Estimates, from a fitted model

# ML-estimated bulk modulus [GPa]; ML-estimated total thermal conductivity [W/m·K]; ML-estimated indentation hardness [GPa]
Nd2NiPtO6 182 3.15 9.4
Nd2Si4Rh5 158 19.6 9.0
TiFe0.665Co0.3Rh0.2Sb 134 7.6 7.5
Eu(FeNi3)4 165 32.0 3.65
NaMg2CdF7 73 2.32 2.75
CaGeI6 12.9 0.59 0.98
Ti2AlO4 191 4.65 12.6
V2Fe3O8 135 4.21 7.8
Ta0.99Re0.01 [Im-3m] 198 55 1.17
BaNaF3 55 2.69 1.02
rhombohedral MnGeSe3 [#148] 38.0 2.79 2.09
TmAgS2 65 1.12 1.66
Na0.99Ba0.01 6.5 118 0.080
YRu4Ge12 134 2.95 7.1
cubic CrW5 [#227] 300 66 7.1
FeSbPt 130 10.7 3.89
B2F0.85H0.408O5.15Si0.935 58 3.80 7.8
cubic Cu4N [#221] 120 3.34 3.62
Ta0.7Re0.3 257 54 5.8
Ba3Sb2 29.4 0.95 1.41
ScGaCa2 36.8 20.1 1.46
Al3.57Pt0.43 101 47.2 4.15
PtRuCoFe 217 38.9 2.48
rhombohedral SWO3 [#167] 31.6 3.60 4.30
PtSe0.1926S0.7704 131 10.3 4.13
Rh0.92Co0.08F2 105 4.83 4.56
Ba5Sm8Mg4O21 118 1.90 8.4
PdIr 266 104 1.21
HfPd2Sn0.04In0.96 144 9.4 3.90
LiEu3BeP3 52 2.27 4.10
Mn3N1.9305O0.0195 138 16.3 9.1
HSc 83 33.6 4.13